Output of a DFT surrogate for materials that may not exist (not calculations):

According to ML-r2SCAN+rVV10 with HSE06 band edges, Bi(0001) on BaF2(111) (fluorite structure) has an electron Schottky barrier of 3.86 eV.
According to ML-r²SCAN, a Co3Re electrode on SiO2 (remark: a learned potential made the glass) has a work per unit area to separate the interface without relaxation of 1.02 J m⁻².
At the ML-r2SCAN+rVV10 with HSE06 band edges level, trigonal Mg3Sb2 (10-11) on InSe (0001) [P-6m2] shows a VBO (Mg3Sb2 relative to InSe) of 1.52 eV.
At the ML-r²SCAN level, Nb3GaBN7 (No. 2) shows a hole effective mass of 1.34 m_0.
At the ML model of a dielectric-dependent hybrid+SOC level, the K0.5Ag0.5SbO3/BaTiO3 interface, strained to K0.5Ag0.5Ta0.25Sb0.75O3 (001) (remark: this method failed a lab check) shows a CBO (BaTiO3 relative to K0.5Ag0.5SbO3) of 1.94 eV.
At the ML-r²SCAN level, a (103)-oriented surface of zirconium cobalt phosphide (ZrCoP2) (No. 71) shows a surface energy γ of 1.25 J m⁻².
According to ML-r²SCAN, non-crystalline Hf0.72Si0.28O1.085N0.61 (remark: a learned potential made the glass) has a static relative permittivity εr of 17.5.
According to ML-r2SCAN+rVV10 with HSE06 band edges, an Al-on-Sn substitution (Al_Sn) in tin zirconium sulfide (Sn3ZrS8) (No. 166) (in the growth that favours it most) (remark: further charges may be stable) has a formation energy (EF = Eg/2) of 0.93 eV.
At the ML-r²SCAN level, non-crystalline (SiO2)0.649(SrO)0.27(Al2O3)0.081 (remark: a learned potential made the glass) shows an energy of formation of -3.08 eV/atom.
According to ML-r2SCAN with HSE06 band edges, a N-on-O substitution (N_O) in pyrochlore cadmium pyrotantalate (remark: further charges may be stable) has a (0/-) charge transition level above the VBM of 1.26 eV.
According to ML-r²SCAN, a neutral N vacancy in Mn2FeCr5N8 (P4/mmm) (N-rich) has a defect formation enthalpy ΔHf of 0.47 eV.
According to ML-r²SCAN, an isolated Mn impurity in chromium (No. 229) has a solution energy relative to the elemental solute of 0.26 eV.
According to ML-r2SCAN+rVV10, a (100)-oriented surface of potassium lithium lead sulfide (KLiPbS2) (No. 12) has an ionisation energy of 3.98 eV.
According to ML-r²SCAN, Zr2ZnNi2 (I4/mmm) has a resistivity ρ at 300 K of 30.4 μΩ cm.
According to ML-r2SCAN with HSE06's shift, a-Ag57Ti35As8 (at.%) (remark: a learned potential made the glass; this method failed a lab check) has an estimated optical band gap Eg from the Tauc plot of 2.29 eV.
According to ML-r2SCAN+rVV10, NiAl (110) bonded to layered boron nitride-structured BN (0001) (remark: this method failed a lab check) has a reversible work per unit area to separate the interface into two free surfaces of 0.33 J m⁻².